Estimates, from a fitted model

# ML-estimated band gap [eV]; ML-estimated formation enthalpy [eV per atom]; ML-estimated volume modulus [GPa]; ML-estimated atomic volume [Å³]; ML-estimated melting temperature T_m [K]
Bi3Br0.05Cl0.95O4 2.85 -1.30 42 18.70 1141
praseodymium zirconium strontium oxide Pr2Zr3SrO10 4.94 -3.76 160 13.98 2418
BaPd2Si2O7 2.33 -2.36 67 14.12 1509
LaScO2.94Se0.06 5.27 -3.90 170 13.42 2522
CaIBr 5.99 -2.10 15 36.8 1024
potassium bismuth carbide K3BiC4 2.16 0.06 20 25.5 964
Sn0.103Ge0.927Te 0.62 -0.21 35 27.7 823
Sr3La2P4S16 3.38 -1.39 38 24.1 1274
SiH2CBr2 5.23 -0.49 9 20.1 382
C0.0134Ir0.6566Se2 0.71 -0.37 100 19.80 1329
cesium tin cadmium chloride CsSn0.5Cd0.5Cl3 3.27 -1.68 26 31.7 760
KSb3PbO9 3.16 -1.65 80 14.57 1502
LiCaP 2.27 -1.19 51 19.46 1635
rubidium lithium bismuth chloride Rb2LiBiCl6 3.33 -1.72 20 28.8 788
Na2Sn1.2HgGe0.8S6 2.63 -0.71 23 25.3 855
lanthanum manganese tin oxide La2MnSnO6 [P2_1/c, No. 14] 2.48 -2.95 150 13.42 1972
HfS1.6Se0.4 1.73 -1.73 39 22.9 1710
SbMnVO5 1.76 -2.08 80 12.59 1403
BaSm2Se4 2.14 -2.23 53 29.1 1815
Cu2Ag4As9PSe19 1.43 -0.14 25 24.6 656
Re2CdO8 4.09 -1.58 23 17.30 877
IrGe3As3 0.83 -0.34 110 19.22 1231
KNb3(SO6)2 3.43 -2.26 47 14.50 1139
rubidium cadmium bromide RbCd5Br11 3.93 -1.19 17 30.8 763